Estimates, from a fitted model

# ML-estimated a lattice parameter [Å]; ML-estimated energy of formation [eV/atom]; ML-estimated bulk modulus [GPa]
Ba$_{0.2}$Sr$_{0.8}$Pb$_{3}$ [#194] = 6.168 -0.43 36.1
FeLaGeH [#129] = 4.164 -0.61 84
SnHfO [#129] = 3.576 -1.84 130
RbZn$_{2}$S$_{2}$ [#139] = 4.405 -1.09 36.1
Hf$_{0.12}$Ti$_{0.88}$NiSn [#216] = 6.088 -0.60 127
Cd$_{2}$Cu$_{4}$La [#139] = 7.03 -0.17 82
hexagonal TmCo1.22Li2.78B [P6/mmm] = 6.217 -0.23 51
Ca$_{5}$Cr$_{0.02}$Fe$_{0.98}$F$_{3}$ [#193] = 8.58 -2.03 43.3
Re$_{0.2}$W$_{0.8}$O$_{3}$ [#221] = 4.942 -2.06 174
Re$_{4}$Ga$_{6}$S$_{3}$ [#216] = 7.99 -0.36 130
MnLaSi$_{3}$ [#107] = 4.403 -0.56 98
tetragonal Rb2AsBr6 [I41/amd] = 10.68 -1.15 14.4
Nb$_{2}$N$_{0.9}$O$_{0.1}$ [#162] = 5.653 -0.93 262
TlNaRb$_{2}$I$_{6}$ [#225] = 11.49 -1.14 11.3
Cu$_{8.06}$Pd$_{1.7581}$Sb$_{0.0359}$Sn$_{3.146}$ [#176] = 7.43 -0.19 120
BiCoTm [#216] = 7.01 -0.52 91
InAu$_{2}$Mg [#225] = 6.183 -0.43 92
Cu$_{2}$LaCs$_{5}$Br$_{12}$O$_{24}$ [#201] = 10.76 -0.73 22.1
LaInRu [F-43m] = 7.86 -0.45 81
Ba$_{0.98}$Sr$_{0.02}$Mg$_{2}$Pb$_{2}$ [#129] = 4.805 -0.47 36.2
MoGd$_{2}$CaO$_{7}$ [#227] = 9.89 -3.18 126
Mn$_{2}$Ba$_{2}$B$_{2}$O [#194] = 4.780 -0.91 57
Er0.3Lu0.7Pt3 [Pm-3m] = 4.093 -0.97 196
Li3Ga2F9 [P63cm] = 5.574 -3.10 48.5